Estimated by a model fitted to DFT

estimated r2SCAN run on hexagonal AlN (P6_3mc, hexagonal), Pt_i diffusion, wurtzite, 2+ charge state finished: migration barrier = 1.62 eV
ML-HSE06 run on monoclinic ZrO2 (P2_1/c, monoclinic), tantalum-sodium pair (Ta_Zr–Na_i) (remark: shallow levels aren't counted) finished: (+2/+1) double donor level above the valence band = 4.34 eV
estimated HSE06 run on 4H-SiC, nitrogen-scandium pair (N_C–Sc_C) finished: binding energy for N_C^+1 + Sc_C^-1 ⇌ (N_C-Sc_C)^0 (energy cost of separating the pair) = 0.88 eV
ML-HSE06 run on Si2N2O (Cmc21), Cd on Si's site next to Lu on Si's site (remark: shallow levels aren't counted) finished: (-2/-3) triple acceptor level above the valence band = 3.26 eV
ML-predicted HSE06 run on α-GaN, hafnium-lithium pair (Hf_Ga–Li_Ga) finished: binding energy for Fermi level at the conduction band minimum (energy cost of separating the pair) = 1.19 eV
ML-estimated HSE06 run on 2H-MoS2, lutetium-cobalt pair (Lu_Mo–Co_i) finished: binding energy for Fermi level at the conduction band minimum (energy cost of separating the pair) = 0.33 eV
ML-estimated HSE06 run on beta-Si3N4 (P63/m), Nb on Si's site next to Ti on Si's site (remark: shallow levels aren't counted) finished: (-1/-2) double acceptor level above the valence band = 4.78 eV
ML-estimated HSE06 run on monoclinic ordered Hf0.5Zr0.5O2 (Pc, monoclinic), boron-tellurium pair (B_Hf–Te_O), compositionally ordered alloy finished: binding energy for B_Hf^-1 + Te_O^+4 ⇌ (B_Hf-Te_O)^+3 (energy cost of separating the pair) = 4.25 eV